Estimated by a model fitted to DFT

| crystal | symmetry | system | functional | remark | result |
|---|---|---|---|---|---|
| c-Si | - | complex of substitutional Zn on the Si site and substitutional Sb on the Si site at nearest-neighbour separation | ML-estimated HSE06 | shallow levels aren't counted | transition level above valence band (0/-1) 0.29 eV |
| C | Fd-3m | Be on C's site next to Te on C's site | ML-estimated HSE06 | shallow levels aren't counted | transition level above valence band (+1/0) 1.57 eV |
| alpha-Al2O3 | - | 1NN complex of a vacant Al site with an interstitial O atom | surrogate HSE06 | shallow levels aren't counted | +2/+1 ionization level above the VBM 0.71 eV |
| wurtzite AlN | - | complex of Li substituting for Al and Fe at an interstitial site at nearest-neighbour separation | ML-HSE06 | shallow levels aren't counted | +2/+1 level relative to the VBM 0.83 eV |
| h-BN | P63/mmc | P on N's site next to interstitial Co | ML-HSE06 | shallow levels aren't counted | position of the +2/+1 level above the VBM 1.42 eV |
| Si2N2O | Cmc21 | Li interstitial adjacent to an extra Li atom between lattice sites | ML-estimated HSE06 | shallow levels aren't counted | transition level for 0/-2 relative to the VBM 6.3 eV |
| 4H-SiC | - | Ge-on-Si substitution adjacent to substitutional Zn on the C site | ML-HSE06 | shallow levels aren't counted | transition level above valence band (-1/-2) 1.85 eV |
| α-quartz SiO2 | P3221 | As on the Si site paired with Y in place of one Si atom | surrogate HSE06 | shallow levels aren't counted | E(+2/+1) − E_VBM 0.18 eV |